| compound | symmetry | functional | remark | predicted band gap [eV] |
|---|---|---|---|---|
| C$_{2}$HO$_{2}$Br$_{3}$ | C2/c, #15 | ML-DFT-HSE06 | - | 4.9 |
| Ag$_{3}$As$_{4}$PdF$_{4}$ | R$\bar{3}$m, #166 | ML-DFT-HSE06 | - | 0.0 |
| Lu$_{3}$Os$_{3}$Ga$_{8}$As | Pm$\bar{3}$m, #221 | ML-DFT-HSE06 | - | 0.0 |
| HfTi$_{5}$N$_{6}$ | C2/m, #12 | ML-DFT-HSE06 | - | 0.0 |
| K$_{2}$TiGe$_{3}$O$_{9}$ | P6$_{3}$/m, #176 | ML-DFT-HSE06 | - | 5.0 |
| RbHf$_{2}$MnBr$_{8}$ | P$\bar{1}$, #2 | ML-DFT-HSE06 | - | 1.3 |
| LiMg$_{2}$BTe$_{4}$ | Pmc2$_{1}$, #26 | an ML model of an optimally tuned hybrid with spin-orbit coupling | - | 3.1 |
| Ba3MgFe2O9 | P-3m1 | ML-DFT-HSE06 | - | 0.0 |
| CePu$_{2}$Sb$_{4}$ | Fd$\bar{3}$m, #227 | ML-DFT-HSE06 | - | 0.0 |
| Ru$_{2}$P$_{2}$Se | Cmc2$_{1}$, #36 | ML-DFT-HSE06 | - | 0.0 |
| SrNbVO$_{6}$ | P$\bar{1}$, #2 | ML-GW (G0W0@r²SCAN) | - | 5.0 |
| ZnAs$_{2}$O$_{4}$ | P4$_{2}$/mbc, #135 | ML-DFT-HSE06 | - | 4.5 |
| CdAl$_{2}$I$_{8}$ | C2/m, #12 | ML-DFT-HSE06 | - | 3.3 |
| KAs$_{2}$NbSe$_{4}$ | Ama2, #40 | ML-DD-RSH-CAM with spin-orbit coupling | - | 1.7 |
| C16H16I2O14Zn2 | C2 | ML-DFT-HSE06 | - | 4.1 |
| C$_{24}$H$_{16}$Co$_{4}$N$_{30}$ | P$\bar{1}$, #2 | ML-DFT-HSE06 | - | 3.1 |
| ZrGaCN | P3m1 | ML-DFT-HSE06 | - | 1.7 |
| ThSnTe$_{3}$ | Pnma, #62 | ML-DFT-HSE06 | - | 1.1 |
| Li$_{8}$Ca$_{2}$As$_{3}$N | R$\bar{3}$, #148 | ML-GW (G0W0@r²SCAN) | - | 2.5 |
| C$_{10}$H$_{11}$CrNO$_{2}$ | P2$_{1}$/m, #11 | ML-DFT-HSE06 | - | 4.1 |
| HfTaO$_{3}$N | Cm, #8 | ML-DFT-HSE06 | - | 4.0 |
| KTaI$_{6}$ | C2/c, #15 | ML-DFT-HSE06 | - | 1.6 |
| BiInUO$_{6}$ | Pna2$_{1}$, #33 | ML-DFT-HSE06 | - | 3.2 |
| Mg2PbN | Pmmn | ML-DFT-HSE06 | - | 0.0 |
| Mn$_{2}$V$_{5}$O$_{5}$F$_{9}$ | P4$_{2}$/nmc, #137 | ML-DFT-HSE06 | - | 2.1 |
| Sc$_{3}$Cu$_{3}$TaP$_{2}$ | P$\bar{6}$2m, #189 | ML-DFT-HSE06 | - | 0.0 |
| ErInO$_{3}$ | Pnma, #62 | ML-DFT-HSE06 | 4f levels left out | 4.2 |
| MnGa$_{2}$LuO$_{8}$ | Cmmm, #65 | ML-DFT-HSE06 | - | 0.0 |
| ordered CaSnSe$_{2.5}$S$_{0.5}$ | P2$_{1}$/m, #11 | ML-DFT-HSE06 | - | 0.6 |
| CsAg$_{3}$Se$_{2}$ | C2/m, #12 | ML-DFT-HSE06 | - | 0.9 |
| Dy14Ni2O23(O2) | P1 | ML-DFT-HSE06 | 4f levels left out | 2.3 |
| Ge$_{2}$Cu$_{2}$O$_{3}$ | C2/m, #12 | ML-DFT-HSE06 | - | 0.8 |